# Properties predicted by machine learning for known or invented materials

Compound	Method	Remark	Volumetric mass density [g/cm^3]
amorphous Fe75Mg14B11 oxynitride with 16% N	ML-r2SCAN+rVV10	a learned potential made the glass	4.58